Q: What does ML-r²SCAN give for Y3TaO7 in C2221?
A: The band gap pressure coefficient is -1 meV/GPa.

Task: estimate the ML-r²SCAN+rVV10 result for Tl5Te2Br in I4/mcm.
Answer: band gap pressure coefficient -162 meV/GPa

Task: estimate the ML-r²SCAN result for KZnB5O9 in P21/c.
Answer: band gap pressure coefficient 88 meV/GPa

Q: What does ML-r²SCAN+rVV10 give for tetragonal HgBr in I4/mmm?
A: The band gap pressure coefficient is -198 meV/GPa.

Task: estimate the ML-r²SCAN result for tetragonal Na₂₁PaV₃TeN₁₃ in P4₂/nmc.
Answer: band gap pressure coefficient 46 meV/GPa

Task: estimate the ML-r²SCAN result for orthorhombic CoSi₂N₃ in Cmc2₁.
Answer: band gap pressure coefficient -6 meV/GPa

Task: estimate the ML-r²SCAN result for Rb3MnF6 in P21/c.
Answer: band gap pressure coefficient -20 meV/GPa

Q: What does ML-r²SCAN+rVV10 give for monoclinic C₆H₂₄B₂CrGe₂ in C2/c?
A: The band gap pressure coefficient is -8 meV/GPa.

Task: estimate the ML-r²SCAN+rVV10 result for tetragonal Ag₃Hg₂Tb₃Te₈ in P4̄ (remark: 4f levels left out).
Answer: band gap pressure coefficient 4 meV/GPa

Q: What does ML-r²SCAN give for orthorhombic NaGa₃Se₅ in Pbam?
A: The band gap pressure coefficient is 47 meV/GPa.

Task: estimate the ML-r²SCAN result for monoclinic Cd₄SiS₆ in Cc.
Answer: band gap pressure coefficient 35 meV/GPa

Q: What does ML-r²SCAN give for monoclinic KTeC₂SeN₅ in C2/c?
A: The band gap pressure coefficient is -144 meV/GPa.